# Surrogate-model predictions for possibly hypothetical materials (not calculations)

tetragonal Co4Mn2B3 (I4/mcm, tetragonal) by ML-r²SCAN -> vibrational free energy F_vib at T = 50 K 60.9 meV atom⁻¹
triclinic ZrSc4Pb2O12 (P-1, triclinic), neutral oxygen monovacancy by ML-r²SCAN -> vacancy-induced Δμ_tot 0.000 μ_B
monoclinic UNaGeO5 (C2/c, monoclinic) by ML-r²SCAN+U shifted to the HSE06 gap -> Abbe number 36.2
Ca2GeSe3 (Cm) by ML-r²SCAN+rVV10 -> high-frequency edge of the phonon DOS 261 cm^-1
orthorhombic Ni16Fe3Mg6Ge9S (Pmm2, orthorhombic) by ML-r²SCAN -> total density of states (TDOS) at E_F 0.450 per eV per atom
CaTa3Cu7SbAu (F-43m) by ML-r²SCAN -> cohesive energy E_c including the spin-orbit interaction 4.52 eV atom⁻¹
monoclinic Mn8O21 (C2, monoclinic) by ML-r²SCAN+U -> mass density 3.54 g/cm³
tetragonal Ga3VTeO10 (I-4, tetragonal) by ML-r²SCAN -> effective e_33 along the optimum direction 0.43 C m⁻²